Surrogate-model predictions

Within ML-predicted HSE06 hybrid DFT, P on O's site next to a vacancy of Ti in anatase TiO2 in I41/amd is found to have a binding energy (> 0 is attractive) for neutral defects of 6.69 eV.
Within ML-HSE06 hybrid DFT, a pair made of substitutional Si on the O site and substitutional As on the O site in cubic yttria is found to have a binding energy (> 0 is attractive) for As$_\text{O}$′ + Si$_\text{O}$′′ → (As$_\text{O}$–Si$_\text{O}$)′′′ of 0.21 eV.
Within estimated HSE06 hybrid DFT, a pair made of interstitial N and interstitial N in monoclinic hafnia in P2$_{1}$/c, no. 14 is found to have a binding energy (> 0 is attractive) for N$_\text{i}^{•}$ + N$_\text{i}^{•}$ → (N$_\text{i}$–N$_\text{i}$)$^{••}$ of 1.54 eV.
Within ML-HSE06 hybrid DFT, a pair made of a vacant Ga site and substitutional Si on the Ga site in wurtzite gallium nitride is found to have a binding energy (> 0 is attractive) for E$_{F}$ at midgap of 1 eV.
A pair made of interstitial Cr and a S substitutional in silicon-I was studied in ML-HSE06 hybrid DFT, where its binding energy (> 0 is attractive) for S$_\text{Si}^{•}$ + Cr$_\text{i}^{•}$ → (S$_\text{Si}$–Cr$_\text{i}$)$^{••}$ equals 0.43 eV.
La on Ge's site next to Ta on Ge's site in alpha-quartz GeO2 in P3121 was studied in surrogate HSE06 hybrid DFT, where its binding energy (> 0 is attractive) for La$_\text{Ge}^{×}$ + Ta$_\text{Ge}^{•}$ → (La$_\text{Ge}$–Ta$_\text{Ge}$)$^{•}$ equals 0.56 eV.
P on O's site next to interstitial vanadium (V, which isn't a vacancy) in Si2N2O in Cmc21 was studied in surrogate HSE06 hybrid DFT, where its binding energy (> 0 is attractive) for neutral defects equals 3.33 eV.
A pair made of a Si interstitial and substitutional Te on the C site in 3C-silicon carbide was studied in estimated HSE06 hybrid DFT, where its binding energy (> 0 is attractive) for E$_{F}$ at the CBM equals 0.11 eV.
Within surrogate HSE06 hybrid DFT, a pair made of interstitial Cr and a vacant O site in alpha-quartz silica in P3$_{2}$21, no. 154 is found to have a binding energy (> 0 is attractive) for E$_{F}$ at midgap of 0.93 eV.
A pair made of a Zr interstitial and a vacant O site in zircon (ZrSiO$_{4}$) was studied in surrogate HSE06 hybrid DFT, where its binding energy (> 0 is attractive) for Vac$_\text{O}^{×}$ + Zr$_\text{i}^{••}$ → (Vac$_\text{O}$–Zr$_\text{i}$)$^{••}$ equals 1.9 eV.
A pair made of a Se substitutional and a S substitutional in cubic diamond (carbon) was studied in estimated HSE06 hybrid DFT, where its binding energy (> 0 is attractive) for neutral defects equals 2.41 eV.
A pair made of interstitial vanadium and substitutional Al on the Ga site in beta-gallium(III) oxide was studied in surrogate HSE06 hybrid DFT, where its binding energy (> 0 is attractive) for Al$_\text{Ga}^{×}$ + vanadium$_\text{i}^{•••}$ → (Al$_\text{Ga}$–vanadium$_\text{i}$)$^{•••}$ equals 0.02 eV.